PdIn/CdSe(000$\bar{1}$) by ML-DFT (r2SCAN) => interface energy 0.66 J/m²
WB/GaSb(110) by ML-DFT (r2SCAN) => interface energy 1.69 J/m²
MgLa/diamond(001) by ML-DFT (r2SCAN) => interface energy 2.75 J/m²
ScPd/O-terminated diamond(111) by ML-DFT (r2SCAN) => interface energy -6.64 J/m²
NbZn3 on SiGe(110) by ML-DFT (r2SCAN) => interface energy 0.92 J/m²
LaCu$_{2}$/AlGaAs$_{2}$(110) by ML-DFT (r2SCAN) => interface energy -0.97 J/m²
PdAs$_{2}$/ZnO(000$\bar{1}$) by ML-DFT (r2SCAN) => interface energy 1.46 J/m²
MoSi$_{2}$/Cd$_{2}$SeTe(001) by ML-DFT (r2SCAN) => interface energy 1.93 J/m²